Properties predicted by machine learning for known or invented materials (not first-principles results)

ML-DFT (r2SCAN) gives Zr2TiN2 (space group C2/m) a phonon-limited resistivity at 300 K of 41.1 μΩ cm.